Learned estimates of DFT results for materials that may not exist (not calculations).

Calculations on a neutral N vacancy in LuTaN2 (space group P63/mmc) (N-rich) with ML-DFT (r2SCAN) yield an E$_{form}$ of 4.59 eV.
With ML-DFT (r2SCAN), we obtain for a neutral Ga vacancy in orthorhombic Ta$_{2}$Nb$_{14}$GaRh$_{6}$W (space group Pbam) (Ga-rich chemical potentials) an E$_{form}$ of 3.33 eV.